Estimated by a model fitted to DFT

{"compound": "aluminum nitride (AlN)", "system": "defect pair of B at the Al position and Se at the N position", "method": "ML-HSE", "pairing energy (positive = bound) for neutral defects [eV]": 1.35}
{"compound": "3C-silicon carbide", "space_group": "F4̄3m", "system": "defect pair of Bi at the Si position and N at the C position", "method": "ML-estimated HSE", "pairing energy (positive = bound) for Fermi energy at the conduction band edge [eV]": 0.44}
{"compound": "IGZO (InGaZnO₄)", "space_group": "P2/m", "system": "defect pair of a Ga antisite on the Zn site and interstitial vanadium, ordered arrangement of the alloy atoms", "method": "ML-HSE", "pairing energy (positive = bound) for (Ga(Zn)-vanadiumᵢ)⁺¹ from Ga(Zn)⁺¹ + vanadiumᵢ⁰ [eV]": 0.21}
{"compound": "hexagonal boron nitride", "system": "defect pair of Si at the B position and interstitial Na", "method": "ML-estimated HSE", "pairing energy (positive = bound) for (Si(B)-Naᵢ)⁺² from Si(B)⁺¹ + Naᵢ⁺¹ [eV]": -0.76}
{"compound": "baddeleyite-type hafnium oxide", "system": "defect pair of Y at the Hf position and interstitial Fe", "method": "ML-predicted HSE", "pairing energy (positive = bound) for (Y(Hf)-Feᵢ)⁺³ from Y(Hf)⁻¹ + Feᵢ⁺⁴ [eV]": 1.21}
{"compound": "zinc-blende GaAs", "space_group": "F-43m", "system": "K on Ga's site next to interstitial Cu", "method": "ML-HSE", "pairing energy (positive = bound) for (K(Ga)-Cuᵢ)⁰ from K(Ga)⁻¹ + Cuᵢ⁺¹ [eV]": 0.71}
{"compound": "wurtzite GaN", "space_group": "P63mc", "system": "As on Ga's site next to Si on Ga's site", "method": "ML-HSE", "pairing energy (positive = bound) for neutral defects [eV]": 0.24}
{"compound": "α-alumina", "system": "defect pair of Ge at the Al position and interstitial Li", "method": "ML-predicted HSE", "pairing energy (positive = bound) for Fermi energy at the conduction band edge [eV]": 1.38}
{"compound": "zinc oxide (ZnO)", "system": "defect pair of Be at the Zn position and a native Zn interstitial", "method": "ML-HSE", "pairing energy (positive = bound) for (Be(Zn)-Znᵢ)⁺² from Be(Zn)⁰ + Znᵢ⁺² [eV]": 0.86}
{"compound": "germanium (Ge)", "system": "defect pair of a substitutional As dopant and interstitial C", "method": "ML-HSE", "pairing energy (positive = bound) for (As(Ge)-Cᵢ)⁺¹ from As(Ge)⁺¹ + Cᵢ⁰ [eV]": 0.34}
{"compound": "m-zirconia", "system": "defect pair of La at the Zr position and a native O interstitial", "method": "ML-predicted HSE", "pairing energy (positive = bound) for (La(Zr)-Oᵢ)⁺¹ from La(Zr)⁻¹ + Oᵢ⁺² [eV]": 1.12}
{"compound": "argutite (germanium dioxide)", "system": "defect pair of Ag at the Ge position and interstitial H", "method": "ML-predicted HSE", "pairing energy (positive = bound) for (Ag(Ge)-Hᵢ)⁻² from Ag(Ge)⁻³ + Hᵢ⁺¹ [eV]": 1.8}
{"compound": "silicon (Si)", "system": "defect pair of a substitutional Se dopant and interstitial Fe", "method": "ML-HSE", "pairing energy (positive = bound) for (Se(Si)-Feᵢ)⁰ from Se(Si)⁰ + Feᵢ⁰ [eV]": 0.57}
{"compound": "CuAu-I ordered In₀.₅Ga₀.₅As", "space_group": "P4̄m2", "system": "defect pair of K at the In position and Li at the In position, ordered arrangement of the alloy atoms", "method": "estimated HSE", "pairing energy (positive = bound) for (K(In)-Li(In))⁻² from K(In)⁰ + Li(In)⁻² [eV]": 0.5}
{"compound": "2H-tungsten disulfide", "system": "defect pair of B at the W position and Fe at the W position", "method": "ML-HSE", "pairing energy (positive = bound) for (B(W)-Fe(W))⁻¹ from B(W)⁻¹ + Fe(W)⁰ [eV]": 0.13}
{"compound": "magnesium oxide (MgO)", "system": "defect pair of Te at the O position and Zr at the Mg position", "method": "estimated HSE", "pairing energy (positive = bound) for (Te(O)-Zr(Mg))⁺¹ from Te(O)⁰ + Zr(Mg)⁺¹ [eV]": 0.38}
{"compound": "β-gallium oxide", "system": "defect pair of Ge at the Ga position and Te at the O position", "method": "ML-predicted HSE", "pairing energy (positive = bound) for (Ge(Ga)-Te(O))⁺¹ from Ge(Ga)⁺¹ + Te(O)⁰ [eV]": 0.01}
{"compound": "2H-MoS2", "space_group": "P63/mmc", "system": "In on Mo's site next to W on Mo's site", "method": "ML-estimated HSE", "pairing energy (positive = bound) for neutral defects [eV]": -0.08}
{"compound": "hafnon (hafnium silicate)", "system": "defect pair of Lu at the Hf position and a missing Hf atom", "method": "ML-estimated HSE", "pairing energy (positive = bound) for (Lu(Hf)-V(Hf))⁺² from Lu(Hf)⁰ + V(Hf)⁺² [eV]": 0.29}
{"compound": "tetragonal rutile tin dioxide", "system": "defect pair of Re at the Sn position and interstitial Cu", "method": "ML-predicted HSE", "pairing energy (positive = bound) for neutral defects [eV]": 0.3}
{"compound": "alpha-quartz silica", "space_group": "P3₂21", "system": "defect pair of Sc at the Si position and Te at the O position", "method": "estimated HSE", "pairing energy (positive = bound) for (Sc(Si)-Te(O))⁺³ from Sc(Si)⁺¹ + Te(O)⁺² [eV]": 4.94}
{"compound": "rhombohedral lanthanum aluminate", "system": "defect pair of In at the La position and interstitial K", "method": "estimated HSE", "pairing energy (positive = bound) for (In(La)-Kᵢ)⁻¹ from In(La)⁰ + Kᵢ⁺¹ + 2 e⁻ [eV]": 0.35}
{"compound": "β-silicon nitride", "system": "defect pair of Ga at the Si position and Y at the Si position", "method": "estimated HSE", "pairing energy (positive = bound) for (Ga(Si)-Y(Si))⁻² from Ga(Si)⁻¹ + Y(Si)⁻¹ [eV]": -0.72}
{"compound": "cuprite (cuprous oxide)", "system": "defect pair of Ge at the Cu position and Mo at the Cu position", "method": "ML-estimated HSE", "pairing energy (positive = bound) for Fermi energy at mid-gap [eV]": -0.37}
{"compound": "carbon (C)", "space_group": "Fd3̄m", "system": "defect pair of a substitutional Au dopant and interstitial H", "method": "ML-HSE", "pairing energy (positive = bound) for (Au(C)-Hᵢ)⁰ from Au(C)⁰ + Hᵢ⁰ [eV]": 3.17}